ML-r2SCAN+U shifted to the HSE06 gap predicts that MgCo5O8 (space group R-3m) has a direct optical absorption coefficient α at λ = 589 nm of 0 per μm.
ML-r2SCAN+rVV10 shifted to the HSE06 gap predicts that Rb2NaTeCl7 (space group C222) has a direct optical absorption coefficient α at λ = 589 nm of 0 per μm.